Surrogate-model predictions

ML-r²SCAN+rVV10 gives the hexagonal Hf5Si3(10-10)/hexagonal molybdenum monocarbide (11-20) interface a work of separation of 4.3 J/m².
ML-r²SCAN+rVV10 gives the β-Ta2N(0001)/cubic ZrMo2(111) interface a work of separation of 6.7 J/m².
ML-r²SCAN+rVV10 gives the hcp osmium(0001)/hexagonal Nb5N6(0001) interface a work of separation of 2.7 J/m².
ML-r²SCAN+rVV10 gives the hexagonal zinc(0001)/cubic MgPd(110) interface a work of separation of 1.9 J/m².
ML-r²SCAN+rVV10 gives the rhombohedral Ba2PCl(10-14)/trigonal tin diselenide (0001) interface a work of separation of 0.6 J/m².
ML-r²SCAN+rVV10 gives the orthorhombic dicobalt silicide (001)/orthorhombic diniobium carbide (100) interface a work of separation of 4.6 J/m².
ML-r²SCAN+rVV10 gives the tetragonal dinickel boride (101)/orthorhombic YGe(001) interface a work of separation of 3 J/m².
ML-r²SCAN+rVV10 gives Pmmn CuTe(001) on Im-3m Nb(100) a work of separation of 2.4 J/m².
ML-r²SCAN+rVV10 predicts that the tetragonal praseodymium oxyiodide (001)/monoclinic bismuth diselenide (100) interface has a work of separation of 0.3 J/m².
ML-r²SCAN+rVV10 predicts that the tetragonal Y2BiO2(001)/cubic gallium arsenide (100) interface (remark: this method failed a lab check: work of separation) has a work of separation of 2.1 J/m².
ML-r²SCAN+rVV10 gives the hexagonal technetium(10-11)/α-BiNbO4(010) interface (remark: this method failed a lab check: work of separation) a work of separation of 1.7 J/m².
ML-r²SCAN+rVV10 predicts that the cubic LaZn(110)/cubic yttrium dihydride (111) interface has a work of separation of 1.3 J/m².
ML-r²SCAN+rVV10 gives the rhombohedral Ti5Al2C3(0001)/orthorhombic antiperovskite Ba3GeO(010) interface (remark: this method failed a lab check: work of separation) a work of separation of 1.5 J/m².
ML-r²SCAN+rVV10 predicts that an indium(101) coating on B-ended aluminum diboride (0001) (remark: this method has passed no lab check, and failed one on pairs that react) has a work of separation of 1.4 J/m².
ML-r²SCAN+rVV10 predicts that the rock-salt terbium monotelluride (100)/hexagonal hafnium diboride (11-20) interface has a work of separation of 1.9 J/m².
ML-r²SCAN+rVV10 gives the rhombohedral sodium yttrium sulfide (0001)/tetragonal barium hydride iodide (001) interface a work of separation of 0.2 J/m².
ML-r²SCAN+rVV10 gives the hexagonal cobalt(0001)/rhombohedral calcium carbonate (0001) interface (remark: this method failed a lab check: work of separation) a work of separation of 0.8 J/m².
ML-r²SCAN+rVV10 gives the cubic YMg(110)/monoclinic alumina(100) interface (remark: this method failed a lab check: work of separation) a work of separation of 0.7 J/m².
ML-r²SCAN+rVV10 gives the trigonal Ag2BaS2(10-11)/trigonal BaMg2P2(10-11) interface a work of separation of 1.2 J/m².
ML-r²SCAN+rVV10 predicts that the cubic barium stannate (110)/rhombohedral Ba3W2O9(01-12) interface has a work of separation of 1.1 J/m².
ML-r²SCAN+rVV10 predicts that the CrB-type tantalum monoboride (001)/cubic titanium nitride (100) interface has a work of separation of 3.2 J/m².
ML-r²SCAN+rVV10 gives the α-Ti3AlC2(0001)/bcc radium(110) interface a work of separation of 1.4 J/m².
ML-r²SCAN+rVV10 predicts that the fcc platinum(100)/cubic germanium(110) interface (remark: this method failed a lab check: work of separation) has a work of separation of 4.3 J/m².
ML-r²SCAN+rVV10 predicts that P6/mmm ScB2(11-20) on Pnma ZrGe(010) has a work of separation of 3.8 J/m².